# A fitted model's guesses for known or invented materials

We ran ML-r²SCAN+U on a (001)-oriented surface of Ag2Zn2SiO5 (P2_1, #4) and found that its valence band maximum below the vacuum level is 5.85 eV.
We ran ML-r2SCAN on the (001) surface of K3LuIn2As4Se6 (P-1) and found that its valence band maximum below the vacuum level is 3.99 eV.
When the (11-20) surface of CsKPtH2 (R3m) is calculated with ML-r²SCAN+rVV10, the valence band maximum below the vacuum level is 3.17 eV.
We ran ML-r²SCAN+rVV10 on the (102) surface of Cd3BaSe4 (I-42m) and found that its valence band maximum below the vacuum level is 5.44 eV.
When a (100)-oriented surface of NaMgCaGeN3 (C2/c, #15) is calculated with ML-r2SCAN, the valence band maximum below the vacuum level is 2.99 eV.
We ran ML-r²SCAN+rVV10 on a (001)-oriented surface of Y2Zr2HgI5NO10 (P-1, #2) and found that its valence band maximum below the vacuum level is 6.06 eV.
We ran ML-r²SCAN+rVV10 on a (001)-oriented surface of MgHg2CdTe4 (I-42m, #121) and found that its valence band maximum below the vacuum level is 5.58 eV.
When a (100)-oriented surface of Li2MgSn4TiAs8 (P-1, #2) is calculated with ML-r²SCAN+rVV10, the valence band maximum below the vacuum level is 4.96 eV.
We ran ML-r²SCAN+U on the (201) surface of Ba2NiUO6 (Cm) and found that its valence band maximum below the vacuum level is 4.32 eV.
When a (10-11)-oriented surface of Ca4Al2Si2O11 (R-3c, #167) is calculated with ML-r2SCAN, the valence band maximum below the vacuum level is 5.47 eV.
When a (103)-oriented surface of TlPbAlF6 (Imma, #74) is calculated with ML-r²SCAN+rVV10, the valence band maximum below the vacuum level is 7.01 eV.
When a (102)-oriented surface of Sr2Ca3Bi10Se20 (P-1, #2) is calculated with ML-r²SCAN+rVV10, the valence band maximum below the vacuum level is 5.06 eV.
When a (21-1)-oriented surface of LaNbO4 (P4/nbm, #125) is calculated with ML-r2SCAN, the valence band maximum below the vacuum level is 6.88 eV.
When a (100)-oriented surface of Tl2HgBr8 (C2/m, #12) is calculated with ML-r²SCAN+rVV10, the valence band maximum below the vacuum level is 7.25 eV.
We ran ML-r²SCAN+rVV10 on a (100)-oriented surface of LiSbS2 (C2/m, #12) and found that its valence band maximum below the vacuum level is 5.03 eV.
We ran ML-r2SCAN on a (010)-oriented surface of Ba2InF7 (Pna2_1, #33) and found that its valence band maximum below the vacuum level is 8.02 eV.
We ran ML-r2SCAN on a (21-1)-oriented surface of BiHgO2Cl (P2_1/m, #11) and found that its valence band maximum below the vacuum level is 6.54 eV.
When a (110)-oriented surface of Na8Li8AmWO12 (Cc, #9) is calculated with ML-r2SCAN, the valence band maximum below the vacuum level is 1.76 eV.
We ran ML-r2SCAN on the (100) surface of SrSm2Se4 (Pnma) (remark: 4f levels left out) and found that its valence band maximum below the vacuum level is 5.05 eV.
We ran ML-r2SCAN on a (121)-oriented surface of PbNiO2 (Imma, #74) and found that its valence band maximum below the vacuum level is 4.62 eV.
We ran ML-r²SCAN+U on a (100)-oriented surface of Y2NiO4 (P4_2/ncm, #138) and found that its valence band maximum below the vacuum level is 5.56 eV.
When a (110)-oriented surface of Zn2Mo3O8 (P4_332, #212) is calculated with ML-r²SCAN+U, the valence band maximum below the vacuum level is 5.53 eV.
When a (11-20)-oriented surface of CsAsF6 (R-3, #148) is calculated with ML-r²SCAN+rVV10, the valence band maximum below the vacuum level is 9.75 eV.
When a (10-1)-oriented surface of YAc3Te6 (P2_1/m, #11) is calculated with ML-r²SCAN+rVV10, the valence band maximum below the vacuum level is 4.89 eV.
When a (0001)-oriented surface of In2O3 (P-3, #147) is calculated with ML-r²SCAN+rVV10, the valence band maximum below the vacuum level is 7.44 eV.
When a (010)-oriented surface of SrDy2Ga2O7 (Cc, #9) is calculated with ML-r2SCAN (remark: 4f levels left out), the valence band maximum below the vacuum level is 6.12 eV.
We ran ML-r2SCAN on the (101) surface of Ge2Si2O7 (C2) and found that its valence band maximum below the vacuum level is 7.17 eV.
We ran ML-r²SCAN+U on a (130)-oriented surface of ScSbO3 (C2/c, #15) and found that its valence band maximum below the vacuum level is 5.74 eV.
When a (021)-oriented surface of MnTiO4 (Cmmm, #65) is calculated with ML-r²SCAN+U, the valence band maximum below the vacuum level is 7.35 eV.
When a (100)-oriented surface of BeHgSi2Sb4 (I-4, #82) is calculated with ML-r2SCAN, the valence band maximum below the vacuum level is 4.74 eV.
When a (111)-oriented surface of K2PtSe3 (P-1, #2) is calculated with ML-r²SCAN+rVV10, the valence band maximum below the vacuum level is 4.21 eV.
We ran ML-r2SCAN on the (010) surface of CdGeN2 (Pmc21) and found that its valence band maximum below the vacuum level is 4.67 eV.